Estimated by a model fitted to DFT

- monoclinic HfO2 in P21/c, #14, vanadium interstitial defect paired with a Li interstitial defect: ML-predicted HSE06 hybrid DFT binding energy (positive if they attract) (Li_i(+1) + vanadium_i(+3) → Li_i–vanadium_i(+4)) -0.41 eV
- 4H-CSi, Ga(Si)–Bi(C) pair: ML-estimated HSE06 hybrid DFT (remark: shallow levels aren't counted) transition level above valence band (+2/+1) 0.04 eV